Estimated by a model fitted to DFT

At the ML-HSE06 hybrid DFT level, the Fᵢ–Pt_Ge center in zinc-blende SiGe (an ordered alloy) shows an E_bind ((Pt_Ge-Fᵢ)²⁻ formed from Pt_Ge⁻ + Fᵢ⁻, energy released on pairing) of 0.23 eV.
At the ML-estimated HSE06 hybrid DFT level, the Cuᵢ–Fe_Ga center in GaN shows an E_bind (n-type limit, EF = Ec, energy released on pairing) of 1.1 eV.
At the ML-predicted HSE06 hybrid DFT level, the Niᵢ–S_O center in o-HfO₂ (space group Pca2₁) shows an E_bind ((S_O-Niᵢ)³⁻ formed from S_O⁻ + Niᵢ²⁻, energy released on pairing) of 0.67 eV.
At the surrogate HSE06 hybrid DFT level, the Cᵢ–Hf_B center in BN (space group F4̄3m) shows an E_bind ((Hf_B-Cᵢ)⁰ formed from Hf_B⁺ + Cᵢ⁻, energy released on pairing) of 2.52 eV.
At the ML-HSE06 hybrid DFT level, O on As's site next to Se on As's site in zinc-blende GaAs (space group F-43m) shows an E_bind (p-type limit, EF = Ev, energy released on pairing) of -0.15 eV.
According to ML-predicted HSE06 hybrid DFT, the Naᵢ–Hᵢ center in 4H-SiC has an E_bind (neutral pair from neutral constituents, energy released on pairing) of 2.84 eV.
At the ML-predicted HSE06 hybrid DFT level, Be on Al's site next to Se on O's site in α-Al2O3 (space group R-3c) shows an E_bind ((Be_Al-Se_O)²⁺ formed from Be_Al⁰ + Se_O²⁺, energy released on pairing) of 2.32 eV.
At the surrogate HSE06 hybrid DFT level, B on C's site next to Cl on C's site in C (space group Fd-3m) shows an E_bind ((B_C-Cl_C)⁺ formed from B_C⁻ + Cl_C²⁺, energy released on pairing) of 3.36 eV.
At the estimated HSE06 hybrid DFT level, the Sn_Al–C_O center in rhombohedral LaAlO₃ shows an E_bind (neutral pair from neutral constituents, energy released on pairing) of 2.86 eV.
At the estimated HSE06 hybrid DFT level, the Sc_Zr–Be_Zr center in HfZrO₄ (space group Pc) (an ordered alloy) shows an E_bind (EF = Ev + Eg/2, energy released on pairing) of -0.16 eV.
According to ML-predicted HSE06 hybrid DFT, the Hᵢ–Al_Si center in quartz (SiO₂) (space group P3₂21) has an E_bind ((Al_Si-Hᵢ)²⁻ formed from Al_Si⁻ + Hᵢ⁻, energy released on pairing) of -0.9 eV.
According to ML-predicted HSE06 hybrid DFT, the Liᵢ–Coᵢ center in Ge has an E_bind ((Coᵢ-Liᵢ)²⁺ formed from Coᵢ⁺ + Liᵢ⁺, energy released on pairing) of -0.18 eV.